| Crystal | Symmetry | Theory | Remark | Predicted band gap [eV] |
|---|---|---|---|---|
| AlF6Rb | Immm, No. 71 | ML-HSE | - | 5.1 |
| AlInNa2Sn4 | Pnma, No. 62 | ML-HSE | - | 0.6 |
| Li8N12Zr7 | C2/m, No. 12 | ML-HSE | - | 2.1 |
| LiAsF6 | R-3 | ML-G0W0 with spin-orbit coupling | - | 11.1 |
| C13K21CuO4 | P1 | ML-HSE | - | 1.8 |
| Cl18CsHf4I6K3Rb4 | C2/m, No. 12 | ML-HSE | - | 4.1 |
| DyHo7Se2Si2Te4 | P2/m, No. 10 | ML-HSE | 4f levels left out | 0.0 |
| Mg8Se12SnZn3 | P1, No. 1 | ML-HSEsol | - | 1.9 |